Surrogate-model predictions for possibly hypothetical materials

| formula | symmetry | case | method | result |
|---|---|---|---|---|
| BiHfIO₆ | P3̄1c | at 300 K | ML-r2SCAN | κL (isotopically pure) 2.2 W/(m·K) |
| MgSi₄C₄O | Cc | temperature: 300 | ML-r2SCAN | isotope-pure κph at T = 300 K, averaged over directions (BTE, r2SCAN) 60 W/(m·K) |
| Cs₄Be₃Ba₃Ge₂Se₁₂ | C2/c | - | ML-r2SCAN | isotope-pure κph at T = 300 K, averaged over directions (BTE, r2SCAN) 0.4 W/(m·K) |
| AlPSe₃ | R3̄ | - | ML-r²SCAN+rVV10 | isotope-pure κph at T = 300 K, averaged over directions (BTE, r2SCAN) 5 W/(m·K) |
| LiBe₂CoO₄ | I4̄2m | temperature: 300 | ML-r2SCAN | isotope-pure κph at T = 300 K, averaged over directions (BTE, r2SCAN) 50 W/(m·K) |
| RbLiCd₃O₄ | C2 | at 300 K | ML-r2SCAN | κL (isotopically pure) 1.6 W/(m·K) |
| Cs₂Sc₂Mo₃SO₁₂ | C2/m | temperature: 300 | ML-r2SCAN | isotope-pure κph at T = 300 K, averaged over directions (BTE, r2SCAN) 0.9 W/(m·K) |
| PbLa4SnS8 | P-1 | at 300 K | ML-r²SCAN+rVV10 | κL (isotopically pure) 1.0 W/(m·K) |
| BaCa₅O₆ | P2 | - | ML-r2SCAN | isotope-pure κph at T = 300 K, averaged over directions (BTE, r2SCAN) 3 W/(m·K) |
| MgGeAsP | Cc | temperature: 300 | ML-r2SCAN | isotope-pure κph at T = 300 K, averaged over directions (BTE, r2SCAN) 16 W/(m·K) |
| FeF3 | R-3c | at 300 K | ML-r²SCAN+U | κL (isotopically pure) 8 W/(m·K) |
| Nb₂SiO₇ | P4₂/mcm | at 300 K | ML-r2SCAN | κL (isotopically pure) 11 W/(m·K) |
| CaPbO₃ (calcium metaplumbate) | R3̄ | - | ML-r2SCAN | isotope-pure κph at T = 300 K, averaged over directions (BTE, r2SCAN) 8 W/(m·K) |
| Sb2Se(PSe4) | P-1 | - | ML-r2SCAN | isotope-pure κph at T = 300 K, averaged over directions (BTE, r2SCAN) 0.6 W/(m·K) |
| Zn2SnGeN4 | I-4 | at 300 K | ML-r2SCAN | κL (isotopically pure) 52 W/(m·K) |
| YIn₃S₆ | I4/mmm | temperature: 300 | ML-r²SCAN+rVV10 | isotope-pure κph at T = 300 K, averaged over directions (BTE, r2SCAN) 2.1 W/(m·K) |
| Ir₂(SO₄)₃ (iridium(III) sulfate) | R3̄ | temperature: 300 | ML-r2SCAN | isotope-pure κph at T = 300 K, averaged over directions (BTE, r2SCAN) 1.6 W/(m·K) |
| Sr₃Ga₂N₄ | R3̄m | - | ML-r²SCAN+rVV10 | isotope-pure κph at T = 300 K, averaged over directions (BTE, r2SCAN) 5 W/(m·K) |
| Be₂NiS₃ | P4₂/mmc | temperature: 300 | ML-r2SCAN | isotope-pure κph at T = 300 K, averaged over directions (BTE, r2SCAN) 61 W/(m·K) |
| Cs2OSeCl4 | Cmcm | temperature: 300 | ML-r2SCAN | isotope-pure κph at T = 300 K, averaged over directions (BTE, r2SCAN) 0.4 W/(m·K) |
| BaTeSe | P2₁3 | at 300 K | ML-r2SCAN | κL (isotopically pure) 0.6 W/(m·K) |
| CaY₃BTe₇ | Cmcm | - | ML-r²SCAN+rVV10 | isotope-pure κph at T = 300 K, averaged over directions (BTE, r2SCAN) 0.9 W/(m·K) |
| InSe₂ | P2₁/c | - | ML-r²SCAN+rVV10 | isotope-pure κph at T = 300 K, averaged over directions (BTE, r2SCAN) 1.6 W/(m·K) |
| SnSe (tin monoselenide) | P4₂/mmc | temperature: 300 | ML-r2SCAN | isotope-pure κph at T = 300 K, averaged over directions (BTE, r2SCAN) 1.7 W/(m·K) |